# ML estimates for possibly hypothetical materials (not calculations)

Zn4In14Te4Se15 (R3) | ML-r2SCAN+SOC | CB spin-splitting coefficient α: 0.1604 eV Å
TiV2O7 (P21) | ML-r2SCAN+SOC | CB spin-splitting coefficient α: 0.0607 eV Å
Na3U3Br2ClO9 (P21/m) | ML-r2SCAN+SOC | CB spin-splitting coefficient α: 0.0000 eV Å
Hf2WO4(PO4)2 (Fdd2) | ML-r2SCAN+SOC | CB spin-splitting coefficient α: 0.1291 eV Å
S4H4ClKN2O3 (P21/c) | ML-r2SCAN+SOC | CB spin-splitting coefficient α: 0.0000 eV Å
Mg16TeP2Se3N6 (P21) | ML-r2SCAN+SOC | CB spin-splitting coefficient α: 0.0723 eV Å
K3Mg2In2Te6P6 (C2) | ML-r2SCAN+SOC | CB spin-splitting coefficient α: 0.1738 eV Å
La2Y2Ag6Se9 (P-1) | ML-r2SCAN+SOC | CB spin-splitting coefficient α: 0.0000 eV Å
CsRbCa2Sb2 (P4mm) | ML-r2SCAN+SOC | CB spin-splitting coefficient α: 0.0914 eV Å
C3H3LiO2 (Cmce) | ML-r2SCAN+SOC | CB spin-splitting coefficient α: 0.0000 eV Å
Na2HfTi2O6(OH)2 (P-1) | ML-r2SCAN+SOC | CB spin-splitting coefficient α: 0.0000 eV Å
Rb2BeBr4 (P21/c) | ML-r2SCAN+SOC | CB spin-splitting coefficient α: 0.0000 eV Å
C17H16Au2 (P-1) | ML-r2SCAN+SOC | CB spin-splitting coefficient α: 0.0000 eV Å
ScPoBr (Pmmn) | ML-r2SCAN+SOC | CB spin-splitting coefficient α: 0.0000 eV Å
CsNa2N (Pmmn) | ML-r2SCAN+SOC | CB spin-splitting coefficient α: 0.0000 eV Å
ZnInAgHgSe4 (I-42m) | ML-r2SCAN+SOC | CB spin-splitting coefficient α: 0.1790 eV Å